## monoclinic CrRb3O4 (space group C2, No. 5)
ML-r2SCAN+U results
K0: 31 GPa